Approximate values from a learned model for possibly hypothetical materials

Calculations on a P2₁3 OsSi(100)/P4mm BaTiO₃(100) stack with ML-r²SCAN+rVV10 (remark: this method failed a lab check) yield a work of separation of 1.98 J/m². With ML-r²SCAN+rVV10, we obtain for a P2₁/c MoO₂(010)/Fm3̄m ZrN(100) stack (remark: this method failed a lab check) a work of separation of 2.15 J/m². With ML-r²SCAN+rVV10, we obtain for a Fd3̄m LaMg₂(110)/P4̄m2 InGaP₂(100) [zincblende (110)] stack (remark: this method failed a lab check) a work of separation of 2.07 J/m². Calculations on Cmce Bi2TeO6(010) on Pm-3m Ba3SnO(100) with ML-r²SCAN+rVV10 (remark: this method failed a lab check) yield a work of separation of 2.41 J/m². Calculations on Pmc21 AlInN2(110) [wurtzite (10-10)] on R-3m Sb2Te2Se(0001) with ML-r²SCAN+rVV10 (remark: this method failed a lab check) yield a work of separation of 0.49 J/m². Calculations on a Fd3̄m SrPd₂(110)/P4/mmm FePt(001) stack with ML-r²SCAN+rVV10 (remark: this method failed a lab check) yield a work of separation of 3.46 J/m². Calculations on a P3̄m1 La₂O₃(0001)/P4/ncc Sr₃SiO₅(101) stack with ML-r²SCAN+rVV10 (remark: this method failed a lab check) yield a work of separation of 1.49 J/m². With ML-r²SCAN+rVV10, we obtain for a P4/nmm AgLaOS(001)/F4̄3m InP(110) stack (remark: this method failed a lab check) a work of separation of 1.10 J/m². Calculations on an Im3̄m Ta(110)/Fm3̄m Au(111) stack, lattice match 2 with ML-r²SCAN+rVV10 (remark: this method failed a lab check) yield a work of separation of 3.99 J/m². With ML-r²SCAN+rVV10, we obtain for a Cmc2₁ SrBi₂Ta₂O₉(100)/I4̄2d CuAlS₂(101) stack (remark: this method failed a lab check) a work of separation of 1.28 J/m². With ML-r²SCAN+rVV10, we obtain for a P4₂/nmc Zn₃P₂(001)/I4₁/amd BaCu₂O₂(001) stack (remark: this method failed a lab check) a work of separation of 1.33 J/m². With ML-r²SCAN+rVV10, we obtain for a Pm3̄m KTaO₃(110)/Cc Ga₂S₃(010) stack (remark: this method failed a lab check) a work of separation of 0.93 J/m². With ML-r²SCAN+rVV10, we obtain for an Im3̄m Cr(111)/I4₁/a AgTcO₄(001) stack (remark: this method failed a lab check) a work of separation of 3.83 J/m². With ML-r²SCAN+rVV10, we obtain for a P6₄22 TaSi₂(0001)/Fm3̄m Mg₂Sn(111) stack (remark: this method failed a lab check) a work of separation of 1.60 J/m². With ML-r²SCAN+rVV10, we obtain for a P6/mmm ScB₂(101̄1)/F4̄3m BAs(110) stack, lattice match 3 (remark: this method failed a lab check) a work of separation of 2.21 J/m². Calculations on a Fm3̄m NdTe(100)/C2/m As₂Te₃(001) stack with ML-r²SCAN+rVV10 (remark: this method failed a lab check) yield a work of separation of 1.10 J/m². Calculations on P-3m1 CaMg2N2(0001) on I41/amd Mg2NF(001) with ML-r²SCAN+rVV10 (remark: this method failed a lab check) yield a work of separation of 1.56 J/m². Calculations on Pnma Sr2Ge(100) on Fm-3m Cu(100), fit 4 with ML-r²SCAN+rVV10 (remark: this method failed a lab check) yield a work of separation of 1.54 J/m². Calculations on a Fm3̄m ScN(100)/Pm3̄m MgAu(110) stack with ML-r²SCAN+rVV10 (remark: this method failed a lab check) yield a work of separation of 1.19 J/m². With ML-r²SCAN+rVV10, we obtain for a P4₂/nmc ZrO₂(001)/F4̄3m ZnS(110) stack (remark: this method failed a lab check) a work of separation of 0.69 J/m². Calculations on a P6/mmm VB₂(101̄2)/P4₂/mnm SnO₂(110) stack with ML-r²SCAN+rVV10 (remark: this method failed a lab check) yield a work of separation of 2.50 J/m². With ML-r²SCAN+rVV10, we obtain for a Fm3̄m Ag(110)/Pm3̄m LaPd₃(110) stack, lattice match 3 (remark: this method failed a lab check) a work of separation of 2.66 J/m². Calculations on a R3̄m SrCN₂(011̄2)/F4̄3m ZnSe(110) stack with ML-r²SCAN+rVV10 (remark: this method failed a lab check) yield a work of separation of 0.81 J/m². Calculations on a Fm3̄m Pt(100)/I4/mmm Ba₂ZrO₄(001) stack, lattice match 2 with ML-r²SCAN+rVV10 (remark: this method failed a lab check) yield a work of separation of 1.40 J/m².